Within ML-r²SCAN, dilute-limit Sc incorporation in bcc Th is found to have a ΔH_sol (elemental solute reference) of 0.21 eV.
La3ThF8 [Pm-3m, no. 221] was studied in ML-r²SCAN, where its enthalpy of formation equals -3.83 eV atom⁻¹.
Al7Ge2P7 [R3m, no. 160] was studied in ML-r²SCAN+rVV10 (remark: without LO-TO splitting), where its top zone-centre optical mode equals 483 1/cm.
Within ML-r²SCAN+rVV10, 1L α-In2Se3 (octahedral In down) supported on Mg(0001) is found to have an unrelaxed work of separation W_sep of 3.43 J/m².